Machine-learning estimates, not calculations

estimated HSE06 gives F on Si's site next to a vacancy of C in 4H-SiC [P63mc] a binding energy Eb for F_Si⁰ + V_C⁰ -> (F_Si-V_C)⁰ (> 0 is attractive) of 3.78 eV.
estimated HSE06 predicts that a carbon atom occupying a zirconium lattice site neighboring a manganese atom occupying a zirconium lattice site (C_Zr–Mn_Zr) in monoclinic ZrO2 has a binding energy Eb for Fermi energy at mid-gap (> 0 is attractive) of 0.56 eV.